Output of a DFT surrogate:

[ML-DFT-r2SCAN] monoclinic La2(PO4)(OH)3 (No. 12): static dielectric constant ε_0 = 11.4
[ML-DFT-r2SCAN] ZrCr2/4H-SiC(0001): interface energy per unit area = 0.46 J m⁻²
[ML-r2SCAN+rVV10 with HSE06 band edges] Mg(0001)/antifluorite-type Na2O(111) stack: electron barrier height = 2.48 eV
[ML-r2SCAN+U and HSE06] monoclinic GeIn2O4F2 (No. 4): electronic dielectric constant = 3.21
[ML-DFT-r2SCAN] HfSi2O6 (Pbcn): electronic dielectric constant = 3.24
[ML-DFT-r2SCAN] tetragonal YAuAl6 (No. 123), (101) face: vacuum work function = 3.94 eV
[ML-r2SCAN+rVV10] tetragonal Ra3GaSbO7 (No. 107), (100) face: surface energy = 1.04 J m⁻²
[ML-r2SCAN+rVV10] melt-quenched amorphous In2O3-Al2O3-BaO (molar ratio 58:20.5:21.4) (remark: a learned potential made the glass): tensile modulus = 94 GPa
[ML-DFT-r2SCAN] monoclinic K14Te7PtSe16 (No. 15), (100) face: surface energy = 0.18 J m⁻²
[ML-DFT-r2SCAN] Sb3Ba on top of amorphous HfSiO4 (remark: a learned potential made the glass; this method failed a lab check): effective work function (EWF) = 3.78 eV
[ML-r2SCAN and r2SCAN+rVV10] Zn7Hg5SbAsSe2S13 (P3): static dielectric constant ε_0 = 13.5
[ML-DFT-r2SCAN] tetragonal ZrAu (No. 123), neutral missing Zr atom, Zr-rich growth conditions: defect formation enthalpy ΔH_f = 1.89 eV
[ML-DFT-r2SCAN] CrB on BeTe(110): interface energy per unit area = 2.46 J m⁻²
[ML-r2SCAN+rVV10] Pt(001)/N-terminated ε-Fe2N-type Ta2N(11−21) stack (remark: this method failed a lab check): work of separation W_sep = 3.49 J m⁻²
[ML-r2SCAN and r2SCAN+rVV10] triclinic In2Ga2Se3S3 (No. 2): electronic dielectric constant = 6.21
[ML-DFT-r2SCAN] tetragonal LiCuBe6Al (No. 109): predicted band-gap energy = 0.00 eV
[ML-r2SCAN with HSE06 band edges] monoclinic Ge(TeO3)2 (No. 14), As on the Te site (remark: further charges may be stable): (−/0) acceptor level above the valence band = 1.97 eV
[ML-r2SCAN+rVV10] I4_1/amd TaBO4(110) deposited on Fm-3m Cu(111), lattice match 2 (remark: this method failed a lab check): work of separation W_sep = 1.20 J m⁻²
[ML-optB86b-vdW] MgTe2S (Cmcm): E_f = -0.52 eV per atom
[ML-DFT-r2SCAN] a-Ni68Zr28W4 (remark: a learned potential made the glass): density ρ = 8.74 g/cc
[ML-PBEsol with spin–orbit coupling] tetragonal Sn2Al (No. 140): room-temperature resistivity = 13.4 μΩ cm
[ML-r2SCAN with HSE06 band edges] ScB2/3C-SiC(110) (remark: this method failed a lab check): electron barrier height = 0.65 eV
[ML-DFT-r2SCAN] orthorhombic CdSi6 (No. 63): E_f = 0.11 eV per atom
[ML-DFT-r2SCAN] trigonal Al2InFe3S9 (No. 150), (10-10) face: valence band maximum below the vacuum level = 6.30 eV